Predictions of a model fitted to DFT for known or invented materials (not simulated directly).

* Ta0.67Y0.33O2.17 glass: ML-r²SCAN (remark: a learned potential made the glass) static dielectric constant 18.8
* AlSiOxNy glass (Al:Si = 98:2, O:N = 77:23): ML-r2SCAN with HSE06's shift (remark: a learned potential made the glass; this method failed a lab check) predicted Tauc gap 4.73 eV